Values estimated by a neural network (not simulated directly).

When nitrogen on the oxygen site in Ca$_{2}$MgO$_{3}$ (space group No. 164) (in the growth that favours it most) is calculated with ML-r²SCAN with HSE06 band edges (remark: further charges may be stable), the formation energy ΔE$_{f}$ with the Fermi level at the center of the bandgap is 1.08 eV. When fluorine on the sulfur site in silicon disulfide (space group No. 122) (in the growth that favours it most) is calculated with ML-r²SCAN with HSE06 band edges (remark: further charges may be stable), the formation energy ΔE$_{f}$ with the Fermi level at the center of the bandgap is 1.57 eV. We ran ML-r²SCAN with HSE06 band edges on fluorine on the oxygen site in lanthanum oxyselenide (space group No. 164) (in the growth that favours it most) (remark: further charges may be stable) and found that its formation energy ΔE$_{f}$ with the Fermi level at the center of the bandgap is -0.92 eV. We ran ML-r²SCAN with HSE06 band edges on a barium monovacancy in BaVReO$_{7}$ (space group No. 4) (in the growth that favours it most) (remark: further charges may be stable) and found that its formation energy ΔE$_{f}$ with the Fermi level at the center of the bandgap is 3.05 eV. When Mg on Ta's site in CaBi2Ta2O9 (space group Cmc21) (in the growth that favours it most) is calculated with ML-r²SCAN with HSE06 band edges (remark: further charges may be stable), the formation energy ΔE$_{f}$ with the Fermi level at the center of the bandgap is 0.87 eV. When a vanadium monovacancy in V$_{6}$MoSe$_{11}$S$_{3}$ (space group No. 146) (in the growth that favours it most) is calculated with ML-r²SCAN with HSE06 band edges (remark: further charges may be stable), the formation energy ΔE$_{f}$ with the Fermi level at the center of the bandgap is 2.32 eV. When sodium on the gallium site in gallium(III) oxide (space group No. 12) is calculated with an ML model of the study of a defect (r²SCAN, against HSE06's band edges, with one trapped carrier's self-interaction removed) (remark: further charges may be stable), the defect formation energy (DFE) with E$_{F}$ at the center of the band gap, under defect-favoring growth conditions is 3.40 eV. We ran ML-r²SCAN with HSE06 band edges on neodymium on the magnesium site in Mg$_{2}$Ti$_{3}$O$_{8}$ (space group No. 186) (in the growth that favours it most) (remark: further charges may be stable) and found that its formation energy ΔE$_{f}$ with the Fermi level at the center of the bandgap is -0.56 eV. We ran an ML model of the study of a defect (r²SCAN, against HSE06's band edges) on interstitial H in Li3Mg5PbBi3 (space group R3m) (remark: further charges may be stable) and found that its defect formation energy (DFE) with E$_{F}$ at the center of the band gap, under defect-favoring growth conditions is 1.01 eV. We ran ML-r²SCAN+rVV10 with HSE06 band edges on oxygen on the selenium site in MgAs$_{2}$Se$_{4}$ (space group No. 12) (in the growth that favours it most) (remark: further charges may be stable) and found that its formation energy ΔE$_{f}$ with the Fermi level at the center of the bandgap is 1.21 eV. When tantalum on the tungsten site in tungsten disulphide (space group No. 160) (in the growth that favours it most) is calculated with ML-r²SCAN+rVV10 with HSE06 band edges (remark: further charges may be stable), the formation energy ΔE$_{f}$ with the Fermi level at the center of the bandgap is -0.70 eV. When an oxygen monovacancy in SrGdTaO$_{5}$ (space group No. 15) (in the growth that favours it most) is calculated with ML-r²SCAN with HSE06 band edges (remark: further charges may be stable), the formation energy ΔE$_{f}$ with the Fermi level at the center of the bandgap is -0.97 eV. We ran ML-r²SCAN with HSE06 band edges on a scandium-on-antimony antisite in ScSbO$_{4}$ (space group No. 30) (in the growth that favours it most) (remark: further charges may be stable) and found that its formation energy ΔE$_{f}$ with the Fermi level at the center of the bandgap is 2.10 eV. When vanadium on the strontium site in Sr$_{2}$CuGaO$_{3}$S (space group No. 129) (in the growth that favours it most) is calculated with ML-r²SCAN with HSE06 band edges (remark: further charges may be stable), the formation energy ΔE$_{f}$ with the Fermi level at the center of the bandgap is 3.21 eV. We ran an ML model of the study of a defect (r²SCAN+rVV10, against HSE06's band edges) on boron in an interstitial position in Y$_{10}$Bi$_{8}$P$_{12}$S$_{9}$ (space group No. 11) (remark: further charges may be stable) and found that its defect formation energy (DFE) with E$_{F}$ at the center of the band gap, under defect-favoring growth conditions is 2.09 eV. We ran an ML model of the study of a defect (r²SCAN, against HSE06's band edges) on cadmium in an interstitial position in Bi$_{2}$O$_{2}$(SO$_{4}$) (space group No. 15) (remark: further charges may be stable) and found that its defect formation energy (DFE) with E$_{F}$ at the center of the band gap, under defect-favoring growth conditions is 3.20 eV.